Estimated by a model fitted to DFT

Compound	Symmetry	System	Functional	Remark	Result
rutile titanium dioxide	-	interstitial vanadium diffusion, +2 charge state	ML-estimated r²SCAN	-	migration barrier 1.52 eV
θ-alumina	-	interstitial Re diffusion, +2 charge state	surrogate r²SCAN	-	migration barrier 1.26 eV
wurtzite gallium nitride	P6₃mc	Mn(Ga)-S(N) associate	ML-HSE06	-	pairing energy (neutral pair from neutral constituents, > 0 is attractive) 2.45 eV
4H-silicon carbide	-	interstitial Ni diffusion, +1 charge state	estimated r²SCAN	-	migration barrier 1.65 eV
monoclinic gallium oxide	-	Cu(Ga)-V(Ga) associate	ML-HSE06	-	pairing energy (Cu(Ga)× + V(Ga)• ⇌ (Cu(Ga)-V(Ga))•, > 0 is attractive) 0.92 eV
wurtzite aluminum nitride	-	Mo(Al)-Sc(Al) associate	estimated HSE06	-	pairing energy (Mo(Al)• + Sc(Al)× ⇌ (Mo(Al)-Sc(Al))•, > 0 is attractive) 0.08 eV
ordered Hf₀.₅Zr₀.₅O₂	Pc	C(O)-Ta(Zr) associate, ordered alloy	ML-HSE06	shallow levels aren't counted	(−1/−3) CTL above the VBM 5.31 eV
monoclinic hafnium oxide	-	K(Hf)-Hᵢ associate	surrogate HSE06	-	pairing energy (K(Hf)′′′ + Hᵢ• ⇌ (K(Hf)-Hᵢ)′′, > 0 is attractive) 1.24 eV
rocksalt titanium nitride	-	migration of the As(Ti)–V(Ti) pair	surrogate r²SCAN	-	migration barrier 3.5 eV
alpha-quartz SiO2	P3221	S on O's site next to Se on O's site	surrogate HSE06	shallow levels aren't counted	(+2/+1) CTL above the VBM 1.58 eV
ZB gallium arsenide	-	B(Ga)-Ti(Ga) associate	ML-predicted HSE06	-	pairing energy (B(Ga)× + Ti(Ga)• ⇌ (B(Ga)-Ti(Ga))•, > 0 is attractive) -0.03 eV
Si2N2O	Cmc21	Lu on Si's site next to interstitial vanadium (V, which isn't a vacancy)	estimated HSE06	-	pairing energy (Lu(Si)′ + vanadiumᵢ•• ⇌ (Lu(Si)-vanadiumᵢ)•, > 0 is attractive) 2.18 eV
diamond cubic silicon	Fd3̄m	Cuᵢ-Naᵢ associate	estimated HSE06	shallow levels aren't counted	(+1/0) CTL above the VBM 0.95 eV
bixbyite indium oxide	Ia3̄	Nb(In)-Mnᵢ associate	ML-HSE06	-	pairing energy (Nb(In)•• + Mnᵢ× + e⁻ ⇌ (Nb(In)-Mnᵢ)•, > 0 is attractive) 0.23 eV
HfSiO4	I41/amd	Cu migration by the interstitial mechanism, zircon-type, charge 0	estimated HSE06	-	migration barrier 0.19 eV
CuAu-I ordered InGaAs2	P-4m2	Ti on Ga's site next to a vacancy of As, an ordered alloy	ML-HSE06	shallow levels aren't counted	(+2/0) CTL below the CBM 0.19 eV
α-germanium	-	S(Ge)-Naᵢ associate	ML-predicted HSE06	-	pairing energy (S(Ge)× + Naᵢ• + 2 e⁻ ⇌ (S(Ge)-Naᵢ)′, > 0 is attractive) 0.68 eV
tetragonal strontium titanate	-	interstitial N diffusion, +1 charge state	surrogate r²SCAN	-	migration barrier 1.18 eV
h-BN	P63/mmc	interstitial H next to interstitial Na	ML-HSE06	-	pairing energy (Fermi energy at mid-gap, > 0 is attractive) 1.37 eV
ZnO	P63mc	K migration by the vacancy mechanism, wurtzite, on Zn's site, paired with a vacancy of Zn, charge -3	ML-estimated r²SCAN	-	migration barrier 1.43 eV
monoclinic zirconia	P2₁/c	Niᵢ-Oᵢ associate	ML-estimated HSE06	-	pairing energy (neutral pair from neutral constituents, > 0 is attractive) 1.88 eV
zincblende zinc sulfide	F4̄3m	O(S)-Coᵢ associate	surrogate HSE06	-	pairing energy (O(S)× + Coᵢ× ⇌ (O(S)-Coᵢ)×, > 0 is attractive) 0.41 eV
alpha-tin monoxide	-	In(Sn)-La(Sn) associate	estimated HSE06	-	pairing energy (neutral pair from neutral constituents, > 0 is attractive) 0.89 eV
rhombohedral lithium tantalate	-	interstitial Au diffusion, +3 charge state	ML-predicted HSE06	-	migration barrier 1.86 eV